{"compound": "Y2HfSc3CuO10", "space_group": "Pna21", "system": "at 300 K", "method": "ML-DFT (r2SCAN)", "κL (isotopically pure) [W/(m K)]": 2.31}
{"compound": "trigonal BiScMoO6", "space_group": "P-31c, #163", "method": "ML-DFT (r2SCAN)", "κL (avg., isotopically pure, 300 K, r2SCAN-BTE) [W/(m K)]": 1.77}
{"compound": "CsRb3Sn2Au4", "space_group": "I-42d", "system": "temperature: 300", "method": "ML-DFT (r2SCAN)", "κL (avg., isotopically pure, 300 K, r2SCAN-BTE) [W/(m K)]": 0.254}
{"compound": "cubic ScAsO3", "space_group": "I213, #199", "system": "temperature: 300", "method": "ML-r2SCAN+rVV10", "κL (avg., isotopically pure, 300 K, r2SCAN-BTE) [W/(m K)]": 3.8}
{"compound": "monoclinic Na3PaSn2S6", "space_group": "C2/m, #12", "system": "at a temperature of 300 K", "method": "ML-r2SCAN+rVV10", "κL (isotopically pure) [W/(m K)]": 1.42}
{"compound": "cubic RbNa2P", "space_group": "Fm-3m, #225", "system": "at a temperature of 300 K", "method": "ML-DFT (r2SCAN)", "κL (isotopically pure) [W/(m K)]": 1.19}
{"compound": "orthorhombic AgMg4Pd2AuO8", "space_group": "Pmmm, #47", "system": "temperature: 300", "method": "ML-DFT (r2SCAN)", "κL (avg., isotopically pure, 300 K, r2SCAN-BTE) [W/(m K)]": 19.3}
{"compound": "rhombohedral YFeCo2Sn2O9", "space_group": "R3c, #161", "system": "at a temperature of 300 K", "method": "ML-r2SCAN+U", "κL (isotopically pure) [W/(m K)]": 5.6}
{"compound": "rhombohedral ScCr(BO3)2", "space_group": "R-3, #148", "system": "at a temperature of 300 K", "method": "ML-r2SCAN+U", "κL (isotopically pure) [W/(m K)]": 23.4}
{"compound": "orthorhombic BaNd2NiO5", "space_group": "Immm, #71", "system": "at a temperature of 300 K", "method": "ML-r2SCAN+U", "κL (isotopically pure) [W/(m K)]": 2.38}
{"compound": "Gd3FeAlS7", "space_group": "P63", "system": "at 300 K", "method": "ML-r2SCAN+rVV10", "κL (isotopically pure) [W/(m K)]": 1.04}
{"compound": "monoclinic Cs3Sr2PaO6", "space_group": "C2/m, #12", "system": "at a temperature of 300 K", "method": "ML-DFT (r2SCAN)", "κL (isotopically pure) [W/(m K)]": 2.43}
{"compound": "monoclinic La2P3N7", "space_group": "C2/c, #15", "system": "at a temperature of 300 K", "method": "ML-DFT (r2SCAN)", "κL (isotopically pure) [W/(m K)]": 13.0}
{"compound": "BaO3", "space_group": "P21/m", "system": "at 300 K", "method": "ML-r2SCAN+rVV10", "κL (isotopically pure) [W/(m K)]": 2.06}
{"compound": "orthorhombic SnOBr", "space_group": "Pmmn, #59", "system": "at a temperature of 300 K", "method": "ML-r2SCAN+U+rVV10", "κL (isotopically pure) [W/(m K)]": 3.3}
{"compound": "triclinic RaTi3Mn3O13", "space_group": "P-1, #2", "method": "ML-DFT (r2SCAN)", "κL (avg., isotopically pure, 300 K, r2SCAN-BTE) [W/(m K)]": 6.7}
{"compound": "orthorhombic Li2ZnS2", "space_group": "Ibam, #72", "system": "at a temperature of 300 K", "method": "ML-DFT (r2SCAN)", "κL (isotopically pure) [W/(m K)]": 3.13}
{"compound": "tetragonal Ac2MoO6", "space_group": "I41/acd, #142", "system": "at a temperature of 300 K", "method": "ML-DFT (r2SCAN)", "κL (isotopically pure) [W/(m K)]": 2.76}
{"compound": "tetragonal TlGaTe2", "space_group": "I4/mcm, #140", "system": "temperature: 300", "method": "ML-r2SCAN+rVV10", "κL (avg., isotopically pure, 300 K, r2SCAN-BTE) [W/(m K)]": 0.64}
{"compound": "tetragonal BaS3", "space_group": "P-421m, #113", "method": "ML-DFT (r2SCAN)", "κL (avg., isotopically pure, 300 K, r2SCAN-BTE) [W/(m K)]": 1.97}
{"compound": "Sr2LaRuO6", "space_group": "P21/c", "system": "at 300 K", "method": "ML-DFT (r2SCAN)", "κL (isotopically pure) [W/(m K)]": 2.10}
{"compound": "rhombohedral Mg4CuRh4SnIr3Te3Se8", "space_group": "R3, #146", "system": "temperature: 300", "method": "ML-r2SCAN+rVV10", "κL (avg., isotopically pure, 300 K, r2SCAN-BTE) [W/(m K)]": 2.19}
{"compound": "triclinic NaBaAlWO6", "space_group": "P1, #1", "system": "at a temperature of 300 K", "method": "ML-DFT (r2SCAN)", "κL (isotopically pure) [W/(m K)]": 2.89}
{"compound": "triclinic C14H18N3OP", "space_group": "P-1, #2", "method": "ML-r2SCAN+rVV10", "κL (avg., isotopically pure, 300 K, r2SCAN-BTE) [W/(m K)]": 1.48}
{"compound": "orthorhombic Na2PbO2", "space_group": "Pbcn, #60", "method": "ML-DFT (r2SCAN)", "κL (avg., isotopically pure, 300 K, r2SCAN-BTE) [W/(m K)]": 1.96}
{"compound": "monoclinic SiBr2Cl", "space_group": "C2/m, #12", "system": "at a temperature of 300 K", "method": "ML-DFT (r2SCAN)", "κL (isotopically pure) [W/(m K)]": 0.61}
{"compound": "monoclinic BaAlIn2SiS5", "space_group": "Pm, #6", "system": "at a temperature of 300 K", "method": "ML-r2SCAN+rVV10", "κL (isotopically pure) [W/(m K)]": 0.77}
{"compound": "CsVOF3", "space_group": "Pbam", "system": "at 300 K", "method": "ML-r2SCAN+U", "κL (isotopically pure) [W/(m K)]": 1.08}
{"compound": "trigonal La3BeSbPt2S11", "space_group": "P-3, #147", "method": "ML-DFT (r2SCAN)", "κL (avg., isotopically pure, 300 K, r2SCAN-BTE) [W/(m K)]": 1.14}
{"compound": "Li2WO4", "space_group": "Cmm2", "system": "at 300 K", "method": "ML-DFT (r2SCAN)", "κL (isotopically pure) [W/(m K)]": 5.8}
{"compound": "CaMgSnSiP4", "space_group": "P42/mnm", "method": "ML-r2SCAN+rVV10", "κL (avg., isotopically pure, 300 K, r2SCAN-BTE) [W/(m K)]": 3.6}
{"compound": "Cs2Cd(WO3)2", "space_group": "R-3m", "system": "temperature: 300", "method": "ML-DFT (r2SCAN)", "κL (avg., isotopically pure, 300 K, r2SCAN-BTE) [W/(m K)]": 2.19}